Machine-learning estimates, not calculations

Er (0001) on a NbP (101) substrate
functional: surrogate r2SCAN+rVV10
ideal work of separation: 4 J m⁻²

InNbO₄ (010) on a ScAlO₃ (100) substrate
functional: surrogate r2SCAN+rVV10
ideal work of separation: 1.45 J m⁻²

ZrTe₅ (010) on a ScSe (100) substrate
functional: surrogate r2SCAN+rVV10
ideal work of separation: 0.55 J m⁻²

Ag₃PO₄ (110) on a SiC (110) (F4̄3m) substrate
functional: surrogate r2SCAN+rVV10
ideal work of separation: 2.58 J m⁻²

Cu (111) coating on β-silicon nitride-structured Si₃N₄ (101̄0)
functional: surrogate r2SCAN+rVV10
remark: this method failed its lab check
ideal work of separation: 2.07 J m⁻²

Pm-3m AuZn(100) on I-42d SiO2(001)
functional: surrogate r2SCAN+rVV10
remark: this method failed a lab check: work of separation
ideal work of separation: 1.8 J m⁻²

VN (100) on a SrNb₄O₆ (001) substrate
functional: surrogate r2SCAN+rVV10
ideal work of separation: 2.04 J m⁻²

In (001) on a Hf₂Si (101) substrate
functional: surrogate r2SCAN+rVV10
ideal work of separation: 2.3 J m⁻²

Sc (0001) coating on AlF₃ (011̄2)
functional: surrogate r2SCAN+rVV10
remark: this method failed a lab check: a work of adhesion's change between two substrates
ideal work of separation: 1.39 J m⁻²

Co₂MnSi (111) on a RbF (100) substrate
functional: surrogate r2SCAN+rVV10
remark: this method failed a lab check: work of separation
ideal work of separation: 0.48 J m⁻²

TiO₂ (101) (I4₁/amd) on a Sr₂B₂O₅ (101) substrate
functional: surrogate r2SCAN+rVV10
ideal work of separation: 1.08 J m⁻²

TiSb₂ (110) on a LaCuOSe (101) substrate
functional: surrogate r2SCAN+rVV10
remark: this method failed a lab check: work of separation
ideal work of separation: 1.41 J m⁻²

YPo (100) on an YF₃ (010) substrate
functional: surrogate r2SCAN+rVV10
remark: this method failed a lab check: work of separation
ideal work of separation: 0.26 J m⁻²

Pm-3m TiIr3(111) on I41/amd SrCu2O2(100)
functional: surrogate r2SCAN+rVV10
remark: this method failed a lab check: work of separation
ideal work of separation: 2.06 J m⁻²

NbGa₃ (001) on a Nb₃Pt (100) substrate
functional: surrogate r2SCAN+rVV10
ideal work of separation: 4.19 J m⁻²

Cu(111) on Li3PO4(010) (lithiophosphate structure)
functional: surrogate r2SCAN+rVV10
remark: this method failed a lab check: a work of adhesion's change between two substrates
ideal work of separation: 0.64 J m⁻²

ScNi₂ (100) on a Nb₃Si₂ (100) substrate
functional: surrogate r2SCAN+rVV10
ideal work of separation: 4.52 J m⁻²

TlErS₂ (0001) on a cubic GaN (100) substrate
functional: surrogate r2SCAN+rVV10
ideal work of separation: 0.66 J m⁻²

rhombohedral Ga₂O₃ (011̄2) on a FeSe₂ (010) substrate
functional: surrogate r2SCAN+rVV10
ideal work of separation: 0.99 J m⁻²

C2/c Cu6Sn5(110) on Fm-3m Cu(111)
functional: surrogate r2SCAN+rVV10
ideal work of separation: 2.28 J m⁻²

Sr₂In₂O₅ (100) on a LiBr (100) substrate
functional: surrogate r2SCAN+rVV10
ideal work of separation: 1.03 J m⁻²

Ni₃C (101̄4) on a ZrRu (100) substrate
functional: surrogate r2SCAN+rVV10
ideal work of separation: 4.9 J m⁻²

R-3m B13C2(0001) on P63/mmc Sr(0001)
functional: surrogate r2SCAN+rVV10
ideal work of separation: 2.43 J m⁻²

InGaP₂ (100) [zincblende (110)] on a CaF₂ (110) substrate
functional: surrogate r2SCAN+rVV10
ideal work of separation: 0.82 J m⁻²

Fm-3m Ir2P(111) on I4/mmm ZrAl3(001)
functional: surrogate r2SCAN+rVV10
ideal work of separation: 3.98 J m⁻²

P63/mmc Ti(0001) on R-3m Pt3Te4(0001)
functional: surrogate r2SCAN+rVV10
ideal work of separation: 2.43 J m⁻²

HfB₂ (101̄1) on a Hf₂Si (001) substrate
functional: surrogate r2SCAN+rVV10
ideal work of separation: 4.69 J m⁻²

NiSb₂ (110) on a Be (0001) substrate
functional: surrogate r2SCAN+rVV10
ideal work of separation: 2.12 J m⁻²

AuSn₄ (110) on an AgCd₂GaS₄ (100) substrate
functional: surrogate r2SCAN+rVV10
remark: this method failed a lab check: work of separation
ideal work of separation: 0.79 J m⁻²

InGaSb₂ (001) [zincblende (100)] on a Cu₂CdSnS₄ (001) substrate
functional: surrogate r2SCAN+rVV10
ideal work of separation: 0.52 J m⁻²

LiBr (100) on a t-HfO₂ (100) substrate
functional: surrogate r2SCAN+rVV10
ideal work of separation: 0.92 J m⁻²

Pb(001) on Mo-ended Mo3Si(001) (A15 structure)
functional: surrogate r2SCAN+rVV10
remark: this method has passed no lab check, and failed one on pairs that react
ideal work of separation: 1.98 J m⁻²